Machine-learning estimates, not calculations

With estimated r²SCAN+rVV10, we obtain for a film of Tc(10-10) [P6_3/mmc] on ZnTe(100) [F-43m] (remark: this method failed a lab check: work of separation) a work of separation of 1.8 J/m².
With estimated r²SCAN+rVV10, we obtain for the LiF(001)–Zr(0001) interface (remark: this method failed a lab check: a work of adhesion's change between two substrates) a work of separation of 0.5 J/m².
With estimated r²SCAN+rVV10, we obtain for Fm-3m Th(111) on Fd-3m ZrW2(110) a work of separation of 3.5 J/m².
Calculations on a film of ZrB12(100) [Fm-3m] on LiGa(111) [Fd-3m] with estimated r²SCAN+rVV10 yield a work of separation of 2.2 J/m².
With estimated r²SCAN+rVV10, we obtain for a film of NdTe(100) [Fm-3m] on TaN(11-20) [P-62m] a work of separation of 1.7 J/m².
With estimated r²SCAN+rVV10, we obtain for a film of Rb2CaH4(001) [I4/mmm] on PrOCl(001) [P4/nmm] a work of separation of 0.2 J/m².
Calculations on a film of W(110) [Pm-3n] on CaCl2(110) [Pnnm] with estimated r²SCAN+rVV10 (remark: this method failed a lab check: work of separation) yield a work of separation of 0.7 J/m².
With estimated r²SCAN+rVV10, we obtain for a film of Tm(10-10) [P6_3/mmc] on NbIr3(110) [Pm-3m] a work of separation of 5 J/m².
With estimated r²SCAN+rVV10, we obtain for a film of SiS2(110) [Ibam] on FeS2(100) [Pa-3] a work of separation of 0.3 J/m².
With estimated r²SCAN+rVV10, we obtain for a film of K2PdCl4(001) [P4/mmm] on BeS(100) [F-43m] a work of separation of 0.5 J/m².
With estimated r²SCAN+rVV10, we obtain for a film of Ba3MgNb2O9(01-11) [P-3m1] on LaOS(201) [Cmce] a work of separation of 1.5 J/m².
With estimated r²SCAN+rVV10, we obtain for a film of TbAs(100) [Fm-3m] on MgB2(10-11) [P6/mmm] a work of separation of 1.3 J/m².